Values estimated by a neural network for materials that may not exist

Ga-Pd-Al compound Ga4Pd3Al in P4/mmm by ML-r2SCAN -> V/N 15.5 Å3/atom
dysprosium aluminum sulfide Dy7AlS5 in Cmcm by ML-r2SCAN -> V/N 22.7 Å3/atom